Crystal	Space group	Case	Method	Remark	Result
cubic NdZn (111)/monoclinic Ag₂ZnSiS₄ (010) interface	-	-	ML-r²SCAN+rVV10 with HSE06 band edges	this method failed a lab check; 4f levels left out	n-type Schottky barrier 0.8 eV
Au₂Pt₄InMg	Pm	-	ML-r2SCAN	-	E_f -0.4 eV per atom
SnGeI₄(100)	P2/m	-	ML-r²SCAN+D4	-	ionization potential (IP) 6.0 eV
amorphous Ge74Nb19Te4Ti3 oxide	-	-	ML-r²SCAN+rVV10	a learned potential made the glass	formation energy relative to the pure elements -2.0 eV per atom
SmOF	R-3m	interstitial F	ML-r²SCAN with HSE06 band edges	further charges may be stable; 4f levels left out	(+/0) charge transition level above the VBM 0.8 eV
SbAsF₁₀	C2	-	ML-r²SCAN and r²SCAN+rVV10	-	low-frequency dielectric constant 4.2
amorphous As63Al37 oxide	-	-	ML-r2SCAN	a learned potential made the glass	energy of formation (E_form) -2.3 eV per atom
IrPtTh₂	P2₁/m	-	ML-r2SCAN	-	room-temperature resistivity 13 μΩ·cm
zinc borate phosphate(10-1)	Cm	-	ML-r2SCAN	-	E_surf 0.8 J/m2
SnHgCu₂O₂S₂	R-3m	-	ML-r2SCAN	-	E_f -0.6 eV per atom
Ga₂₄In₈ZnMg₇	P4/mmm	-	ML-r2SCAN	-	E_f 0.0 eV per atom
TiMgCu₂O₄	C2/m	-	ML-r²SCAN+U	-	ε_∞ 5.9
amorphous SiO2/HfO2 with an oxide layer of 75% La and 25% Pb	-	-	ML-r2SCAN	a learned potential made the glass; this method failed a lab check; the HfO2 is largely crystalline	V_th shift -0.74 V
TiN(001) on HfO2(210) (polar orthorhombic hafnia structure)	-	-	ML-r²SCAN+rVV10 with HSE06 band edges	-	n-type Schottky barrier 1.8 eV
Zn3(AsO4)2	I-4m2	-	ML-r²SCANh	-	E_f -1.5 eV per atom
CeY₃O₄(100)	Pm-3m	-	ML-RPBE	-	RPBE-calculated adsorption energy E_ads for OH -2.0 eV
In₀.₄₃₇₅Al₀.₃₇₅Ga₀.₁₈₇₅As/In₀.₆₈₇₅Ga₀.₃₁₂₅P interface, pseudomorphic on InP(001)	-	-	ML-HSE06+SOC	this method failed a lab check	hole barrier from In₀.₄₃₇₅Al₀.₃₇₅Ga₀.₁₈₇₅As into In₀.₆₈₇₅Ga₀.₃₁₂₅P 0.1 eV
Sc₄Bi₂O₉	P1	neutral Vac_O center, at the O-rich extreme	ML-r2SCAN	-	formation energy E_f 4.2 eV
Pd₄Ru₄PbCaO₁₈	Cm	-	ML-HSE06	-	estimated bandgap 0.3 eV
β-Al0.75Ga1.25O3/β-Al1.5In0.25Ga0.25O3 on β-Al1.5Ga0.5O3(010)	-	-	an ML model of a dielectric-dependent hybrid+SOC	this method failed a lab check	electron barrier from β-Al₀.₇₅Ga₁.₂₅O₃ into β-Al₁.₅In₀.₂₅Ga₀.₂₅O₃ 0.1 eV
ErRu4P12	Im-3	(110) surface	ML-r2SCAN	-	E_surf 1.5 J/m2
nickel	-	Ca as a dilute alloying solute	ML-r2SCAN	-	solution enthalpy referenced to the pure solute element 1.8 eV
TiNiSn6Se14	Cmc21	-	ML-HSE06	-	estimated bandgap 0.2 eV
SiGe (110) with a ScAs overlayer	-	-	ML-r2SCAN	-	specific interfacial energy 1.0 J/m2